1. BeGeN2 (Pna21), Se on N's site: ML-r2SCAN with HSE06 band edges (remark: further charges may be stable) transition level above valence band (+1/0) 4.03 eV
2. KMgF₃(100) [Pm3̄m]/CaAgAs(101̄0) [P6̄2m] interface: ML-r2SCAN+rVV10 with HSE06 band edges valence offset (film less substrate) -6.95 eV
3. ZrGa₁₅N₈Se₈ (C2): ML-r2SCAN+rVV10 energy of formation -0.62 eV per atom
4. Ba₂Bi₂O₅ (P2₁/c), As_{O}, under the most favorable growth conditions for the defect: ML-r2SCAN with HSE06 band edges (remark: further charges may be stable) formation energy with Fermi level in mid gap 3.67 eV